At the ML-hybrid DFT (HSE06) level, a Sr_{Ag} center in Ag₂ScInO₄ [P-3m1, #164] (remark: further charges may be stable) shows a (+1/0) defect level above the top of the valence band of 2.1 eV.

At the ML-DD-RSH-CAM level, a F_{Se} center in BaSe₂ [C2/c, #15] (remark: further charges may be stable) shows a (+1/0) defect level above the top of the valence band of 0.6 eV.